Approximate values from a learned model for materials that may not exist

According to ML-r2SCAN, Sr2PdP2 [C2/m, #12] has a lateral contraction ratio ν of 0.262. At the ML-r2SCAN level, Ta5Al4 [P4_12_12, #92] shows a lateral contraction ratio ν of 0.277.